Rough figures, taken from calculations and perturbed at random

{"compound": "hafnium(IV) oxide", "space_group": "Pca21, no. 29", "system": "aluminum–tantalum complex (Al_Hf–Ta_Hf)", "method": "approximate HSE06", "ε(-/2-) − E_v [eV]": 5.74}
{"compound": "indium gallium zinc oxide", "space_group": "P2/m, no. 10", "system": "vacancy–hydrogen complex (V_In–H_i), chemically ordered alloy", "method": "approximate HSE06", "remark": "the host may rearrange around v_In–H_i(+1)", "ε(+/-) − E_v [eV]": 0.74}
{"compound": "diamond cubic elemental silicon", "space_group": "Fd-3m, no. 227", "system": "gold–gallium complex (Au_Si–Ga_Si)", "method": "approximate HSE06", "ε(-/2-) − E_v [eV]": 0.64}
{"compound": "alpha-Al2O3", "space_group": "R-3c", "system": "C on Al's site next to F on O's site", "method": "approximate HSE06", "remark": "C_Al–F_O(-3) has rearranged away from the named sites; C_Al–F_O can rearrange into a lower defect", "ε(0/3-) − E_v [eV]": 5.1}
{"compound": "fluorite calcium difluoride", "system": "oxygen–vacancy complex (O_F–V_Ca)", "method": "approximate HSE06", "remark": "O_F–v_Ca(-3) may not be converged; O_F–v_Ca can rearrange into a lower defect", "ε(2-/3-) − E_v [eV]": 5.79}
{"compound": "3C-carborundum", "space_group": "F-43m, no. 216", "system": "vanadium at the silicon position", "method": "approximate HSE06", "ε(0/-) − E_v [eV]": 2.21}
{"compound": "α-gallium mononitride", "system": "lithium–manganese complex (Li_Ga–Mn_Ga)", "method": "approximate HSE06", "ε(+/0) − E_v [eV]": 0.42}
{"compound": "BN", "space_group": "F-43m", "system": "S on N's site next to interstitial H", "method": "approximate HSE06", "remark": "S_N–H_i(+2) is lower with its parts further apart", "ε(2+/0) − E_v [eV]": 2.79}
{"compound": "β-Si3N4", "space_group": "P63/m", "system": "vacancy of N next to a vacancy of Si", "method": "approximate HSE06", "ε(-/3-) − E_v [eV]": 2.66}
{"compound": "w-aluminium nitride", "system": "carbon–vacancy complex (C_N–V_Al)", "method": "approximate HSE06", "remark": "C_N–v_Al(+5) can rearrange into a lower defect; C_N–v_Al(+5) may not be converged; C_N–v_Al(+4) can rearrange into a lower defect; C_N–v_Al(+4) may not be converged; C_N–v_Al can rearrange into a lower defect", "ε(5+/4+) − E_v [eV]": 0.07}
{"compound": "HfZrO4", "space_group": "Pc", "system": "C on O's site next to Ga on Hf's site, an ordered alloy", "method": "approximate HSE06", "ε(3+/+) − E_v [eV]": 3.16}
{"compound": "cubic yttrium sesquioxide", "space_group": "Ia-3, no. 206", "system": "aluminum–hafnium complex (Al_Y–Hf_Y)", "method": "approximate HSE06", "ε(2+/+) − E_v [eV]": 0.43}
{"compound": "zinc-blende CdTe", "space_group": "F-43m", "system": "vacancy of Te next to a vacancy of Te", "method": "approximate HSE06", "ε(2+/0) − E_v [eV]": 1.27}
{"compound": "periclase (magnesium monoxide)", "system": "titanium–vacancy complex (Ti_Mg–V_O)", "method": "approximate HSE06", "ε(3+/2+) − E_v [eV]": 2.13}
{"compound": "HfSiO4", "space_group": "I41/amd", "system": "Ti on Hf's site next to a vacancy of Si", "method": "approximate HSE06", "remark": "Ti_Hf–v_Si(-4) may not be converged; Ti_Hf–v_Si can rearrange into a lower defect", "ε(3-/4-) − E_v [eV]": 2.78}
{"compound": "zinc-blende indium monophosphide", "system": "nitrogen–hydrogen complex (N_P–H_i)", "method": "approximate HSE06", "remark": "at or just beyond a band edge in HSE06", "ε(0/-) − E_v [eV]": 1.12}
{"compound": "sphalerite (zinc monosulfide)", "system": "sulfur divacancy (V_S–V_S)", "method": "approximate HSE06", "ε(0/2-) − E_v [eV]": 2.57}
{"compound": "alpha-quartz silicon(IV) oxide", "space_group": "P3221, no. 154", "system": "phosphorus–hydrogen complex (P_Si–H_i)", "method": "approximate HSE06", "remark": "the host may rearrange around P_Si–H_i(-2)", "ε(0/2-) − E_v [eV]": 7.5}
{"compound": "2H-tungsten(IV) selenide", "space_group": "P63/mmc, no. 194", "system": "rhenium at the tungsten position", "method": "approximate HSE06", "remark": "the donor level of Re_W is probably too deep", "ε(+/0) − E_v [eV]": 0.88}
{"compound": "rhombohedral lanthanum aluminium oxide", "space_group": "R-3c, no. 167", "system": "magnesium–vacancy complex (Mg_Al–V_O)", "method": "approximate HSE06", "ε(0/-) − E_v [eV]": 3.98}
{"compound": "zinc-blende GaSb", "space_group": "F-43m", "system": "Be on Ga's site next to interstitial H", "method": "approximate HSE06", "remark": "at or just beyond a band edge in HSE06", "ε(0/2-) − E_v [eV]": 0.95}
{"compound": "cubic diamond (carbon)", "system": "beryllium–beryllium complex (Be_C–Be_C)", "method": "approximate HSE06", "ε(0/-) − E_v [eV]": 1.34}
{"compound": "ZrSiO4", "space_group": "I41/amd", "system": "P on Si's site next to interstitial H", "method": "approximate HSE06", "ε(2+/0) − E_v [eV]": 4.32}
{"compound": "hexagonal La2O3", "space_group": "P-3m1", "system": "F on O's site next to Sr on La's site", "method": "approximate HSE06", "ε(0/2-) − E_v [eV]": 5.18}
{"compound": "cubic diindium trioxide", "system": "carbon–germanium complex (C_O–Ge_In)", "method": "approximate HSE06", "remark": "the host may rearrange around C_O–Ge_In(+5); C_O–Ge_In(+5) may not be converged", "ε(5+/3+) − E_v [eV]": 2.01}